R-3 ZnSnF6(01-12) on I-42d CuInS2(101), fit 2 | ML-r2SCAN+rVV10 (remark: this method failed a lab check) | work of separation per unit area: 0.53 J/m²
amorphous 63SiO2–20.5Al2O3–16.4Y2O3 (mol%) | an ML model of a learned potential | density ρ: 3.16 g/cc